Formula; Symmetry; Case; Method; Result
triclinic Si24TeSe47; #1; (011) slab, from the bulk band edges; ML-HSE06; electron affinity χ 4.01 eV
trigonal RaSe3S4; #143; (10-11) slab, from the bulk band edges; ML-HSE06; electron affinity χ 3.53 eV
CsBr6I; P1; -; ML-r²SCAN+rVV10 shifted to the HSE06 gap; V-number 5.49
Sc17Mo3TcO36; P1; -; ML-r2SCAN; highest thickness-shear piezoelectric coupling K² 0.7 %